1. amorphous B90Nb4Ta6: ML-DFT (r2SCAN) (remark: a learned potential made the glass) formation energy -0.03 eV/atom